Machine-learning estimates, not calculations

[estimated hybrid DFT (HSE06)] β-Si3N4, C–In defect pair (C_{N}–In_{Si}) (remark: shallow levels aren't counted): double donor level (2+/+) above E_v = 0.34 eV
[estimated hybrid DFT (HSE06)] wurtzite BeO in P6_3mc, Te–vacancy defect pair (Te_{O}–V_{Be}) (remark: shallow levels aren't counted): triple donor level (3+/2+) above E_v = 0.67 eV
[ML-estimated hybrid DFT (HSE06)] Si-I, Pd–Na defect pair (Pd_{Si}–Na_{i}): pairing energy (energy released on pairing) for Fermi level at the conduction band minimum = 0.78 eV
[ML-hybrid DFT (HSE06)] monoclinic HfO2, Li–N defect pair (Li_{i}–N_{i}) (remark: shallow levels aren't counted): transition level (0/2−) below E_c = 2.26 eV
[ML-estimated hybrid DFT (HSE06)] wurtzite GaN in P63mc, Sr on Ga's site next to a vacancy of Ga: pairing energy (energy released on pairing) for Sr_{Ga}^{-} + V_{Ga}^{0} ⇌ (Sr_{Ga}-V_{Ga})^{-} = 1.43 eV
[estimated hybrid DFT (HSE06)] 3C-SiC in F-43m, B–N defect pair (B_{Si}–N_{i}): pairing energy (energy released on pairing) for Fermi level at the valence band maximum = 2.97 eV
[ML-estimated hybrid DFT (HSE06)] MgO in Fm-3m, As on O's site next to Ba on Mg's site: pairing energy (energy released on pairing) for Fermi level at the valence band maximum = 0.74 eV
[ML-predicted hybrid DFT (HSE06)] rutile (TiO2), Ca–N defect pair (Ca_{Ti}–N_{O}): pairing energy (energy released on pairing) for Ca_{Ti}^{2-} + N_{O}^{7+} ⇌ (Ca_{Ti}-N_{O})^{5+} = 1.01 eV